a-Y₂O₃-SiO₂-La₂O₃ (30.1 mol% Y₂O₃ and 16.9 mol% La₂O₃, balance SiO₂)
functional: an ML model of a learned potential
ρ: 4.63 g/cm^3

amorphous Y69Si31 oxynitride with 12% N
functional: an ML model of a learned potential
ρ: 4.50 g/cm^3

a-GeO₂-MgO-TiO₂ (42 mol% MgO and 7 mol% TiO₂, balance GeO₂)
functional: an ML model of a learned potential
ρ: 3.50 g/cm^3

amorphous Y48Si40Al12 oxide
functional: an ML model of a learned potential
ρ: 3.87 g/cm^3

a-Si₀.₈₈Sr₀.₀₇Ti₀.₀₅O₁.₇₃N₀.₁₃
functional: an ML model of a learned potential
ρ: 2.44 g/cm^3

amorphous Se14Ge6S80
functional: an ML model of a learned potential
ρ: 2.36 g/cm^3

a-Te₆₇Si₂₂Ge₁₁
functional: an ML model of a learned potential
ρ: 4.58 g/cm^3

a-Si₀.₅₃La₀.₄₂Ta₀.₀₅O₀.₉₁N₀.₆
functional: an ML model of a learned potential
ρ: 4.89 g/cm^3

a-Si₀.₉₄Sr₀.₀₆O₁.₄₈N₀.₃
functional: an ML model of a learned potential
ρ: 2.53 g/cm^3

a-Se₆₉Ge₁₇Si₁₄
functional: an ML model of a learned potential
ρ: 3.49 g/cm^3

a-Si₀.₄₃Ta₀.₄₂Ti₀.₁₅O₁.₁₅N₀.₇₁
functional: an ML model of a learned potential
ρ: 5.15 g/cm^3

amorphous Sb31S17Se34Te18
functional: an ML model of a learned potential
ρ: 5.07 g/cm^3

amorphous Sr61Si35Al4 oxide
functional: an ML model of a learned potential
ρ: 3.85 g/cm^3

a-Si₀.₅₇Ti₀.₃₁Ta₀.₁₂O₁.₄₅N₀.₄₁
functional: an ML model of a learned potential
ρ: 3.58 g/cm^3

a-La₀.₃₅Al₀.₃₄Si₀.₃₁O₁.₄₉N₀.₁₁
functional: an ML model of a learned potential
ρ: 4.18 g/cm^3

a-Sc₂O₃-GeO₂ (34.7 mol% GeO₂, balance Sc₂O₃)
functional: an ML model of a learned potential
ρ: 3.88 g/cm^3